All results below come from a machine-learned surrogate that estimates what the named method would give; none is a calculation or measurement. Some random noise has been added.

In this work, the defect-defect binding energy for the Sc-on-Cu substitution paired with a single Ga atom replacing Cu at nearest-neighbour distance in Cu2O (Pn-3m) (remark: all defects neutral) at the surrogate HSE06 level is 1.4 eV.
Turning to the Sn(100)/Fe2P-type Pd2Si(10-11) junction incorporating Cl at an areal density of 7.0 nm^-2 (remark: this method has passed no lab check, and failed one on pairs that react), the surrogate r2SCAN+rVV10 relaxed work of separation (impurity left on the energetically preferred surface) amounts to 0.8 J/m².
The table lists the surrogate r2SCAN+rVV10 relaxed separation work (lower of the values for leaving the impurity on the film or on the substrate) for Ga(010) in contact with fluorite-type ThO2(110) across an interface containing 2.7 atoms/nm² of F (remark: this method failed a lab check: a work of adhesion's change between two substrates) as 1.5 J/m².
The predicted relaxed work of separation for RuAl(110) on W2C(101) (ζ-Fe2N structure) with 0.36 ML of Cl trapped beneath the film (remark: not checked against measurements), using surrogate r2SCAN, is about 0.21 J/m².
In the surrogate r2SCAN+rVV10 description of Mo(110) deposited over 1/3 ML of C on CaF2(111) (fluorite structure) (remark: this method failed a lab check: a work of adhesion's change between two substrates), the relaxed work of separation is 0.5 J/m².
The surrogate r2SCAN result for the dopant segregation energy (positive if the dopant prefers the semiconductor interior to every interface site) of substitutional Al at the interface between In (body-centred tetragonal) and Ge(110) (remark: an idealized interface) is about -0.2 eV.
The surrogate HSE06 functional places the defect-defect binding energy for one Bi atom in place of a host Mo atom paired with As on the S sublattice at nearest-neighbour distance in MoS2 (P63/mmc) (remark: all defects neutral) at about 0.2 eV.
The entry for the complex formed when one Ti atom in an interstitial position joins the S3V complex in Si records the surrogate HSE06 incremental binding energy (separate cluster and interstitial minus the combined complex, all neutral) as 1.96 eV.
When the 1NN complex of the B-on-W substitution with the V_S defect in bulk 2H-WS2 (remark: all defects neutral) is treated with surrogate HSE06, the pairwise binding energy is 1.7 eV.
The surrogate r2SCAN+rVV10 prediction for the impurity-modified work of separation of Ta(110) in contact with Al2O3(11-20) (corundum structure) across an interface containing C at a dose of 9.8e14 cm^-2 (remark: this method failed a lab check: a work of adhesion's change between two substrates) is 2.2 J/m².
The surrogate r2SCAN+rVV10 result for the work of separation of the interface between TiN(001) and M′-fergusonite-type YTaO4(010) containing N at a dose of 2.5e14 cm^-2 (remark: this method failed a lab check: a work of adhesion's change between two substrates) is 0.8 J/m².
The table lists the surrogate HSE06 pair dissociation energy (energy needed to split the neutral pair into isolated neutral defects) for the 1NN complex of interstitial Ni with a single W interstitial in SiGe (F-43m) as 0.86 eV.
Note that the surrogate r2SCAN+rVV10 work of adhesion (energy per area to part the interface into relaxed surfaces, leaving the impurity where the energy is lower) for an overlayer of W(110) on Nb2O5(111) (B-type pentoxide structure) with F at 6.9 atoms per nm² at the buried interface (remark: this method failed a lab check: a work of adhesion's change between two substrates) is 1.0 J/m2.
The surrogate r2SCAN+rVV10 relaxed separation energy per unit area for rutile-type IrO2(110) coated with Cu3Au(111), with S at 10.8 atoms per nm² at the boundary (remark: this method has passed no lab check, and failed one on pairs that react) is 1.31 J/m2.
For reference, the surrogate r2SCAN+rVV10 interfacial work of separation (both surfaces relaxed, impurity retained by the one that binds it more strongly) for the Ta(110)/AlF3(10-10) (rhombohedral trifluoride structure) interface after the addition of 1.2e15 atoms/cm² of B (remark: this method failed a lab check: a work of adhesion's change between two substrates) is about 1.0 J/m2.
Surrogate r2SCAN segregation energy (negative when the best interface site is more stable than a site inside the semiconductor) for Cl at an interstitial site at the interface between TaN and Ge(001) (remark: an idealized interface): -3.2 eV.
Going by surrogate HSE06, the defect-defect binding energy for the 1NN complex of Br occupying one S site with the Na_i defect in bulk 2H-WS2 (remark: all defects neutral) should be 0.6 eV.
